BiCdO2F (P4mm), at 300 K by ML-r²SCAN+rVV10 -> phonon thermal conductivity of the isotopically pure crystal 4 W/m-K
RbAcSe2 (R-3m), at 300 K by ML-r²SCAN+rVV10 -> phonon thermal conductivity of the isotopically pure crystal 2.9 W/m-K
SrBi2Te4 (R-3m), at 300 K by ML-r²SCAN+rVV10 -> phonon thermal conductivity of the isotopically pure crystal 1.8 W/m-K
Sr5Sb3F (I4/mcm), at 300 K by ML-r²SCAN+rVV10 -> phonon thermal conductivity of the isotopically pure crystal 0.9 W/m-K
ordered GeSe0.75S0.25 (R-3m), temperature: 300 by ML-r²SCAN+rVV10 -> isotopically pure average lattice thermal conductivity at 300 K (r2SCAN, BTE) 5 W/m-K
Ba6TiAlAs4O18 (Cm), at 300 K by ML-r²SCAN+U -> phonon thermal conductivity of the isotopically pure crystal 1.4 W/m-K
CaZrF4 (P3m1) by ML-r2SCAN meta-GGA -> isotopically pure average lattice thermal conductivity at 300 K (r2SCAN, BTE) 5 W/m-K
C7H7NS5 (P21/c), at 300 K by ML-r2SCAN meta-GGA -> phonon thermal conductivity of the isotopically pure crystal 1.1 W/m-K